Machine-learning estimates, not calculations

[ML-HSE06] monoclinic HfO2, nearest-neighbour configuration of the As-on-O substitution and one O atom in an interstitial position: energy lowering upon pairing, As_O(-1) + O_i(-2) → As_O–O_i(-3) = 0.07 eV